A fitted model's guesses for materials that may not exist.

crystal  symmetry  system  theory  remark  result
CsNa2AlSe3  Pmmn, #59  -  ML-r²SCAN+rVV10  -  hole effective mass m_p* 1.72 m_0
LiTaF6  R-3  (10-14) surface, from the bulk band edges  ML-HSE  -  ionisation energy 12.06 eV
SnGe3S8  Immm, #71  Al substitutional on Sn (AlSn)  ML-DD-RSH-CAM  further charges may be stable  trap level E_t − E_v (0/−) 0.42 eV
Sr3Zn4In2  C2/m, #12  -  ML-r²SCAN  -  predicted E_gap 0.00 eV
LaSiOx glass (La:Si = 72:28)  -  -  ML-r²SCAN+rVV10  a learned potential made the glass  formation energy per atom -3.57 eV per atom
(010) Tm2Sc3S6 surface  C2/m, #12  -  ML-r²SCAN  -  electron work function 2.88 eV
Lu9Al12Zn4Cr3Si8  P4mm, #99  -  ML-r²SCAN  -  bulk elastic modulus 94 GPa
Rh(111)–Ti-terminated CaTiO3(010) (orthorhombic perovskite type) interface  -  -  ML-r²SCAN+rVV10 with HSE06 band edges  -  Schottky barrier Φ_n 0.82 eV
Ti3NbGe2  Pmc2_1, #26  neutral Nb-site vacancy (VNb), Nb-rich  ML-r²SCAN  -  formation energy 2.71 eV
Pm-3m FeRh(110) on P-4m2 CdZnTe2(100) [zincblende (110)]  -  -  ML-r²SCAN+rVV10  this method failed a lab check  work of separation (WoS) 1.61 J/m^2
Zr2GaSnC  R3m, #160  -  ML-r²SCAN  -  bulk elastic modulus 119 GPa
YHfOx glass (Y:Hf = 56:44)  -  -  ML-r²SCAN+rVV10  a learned potential made the glass  E 127 GPa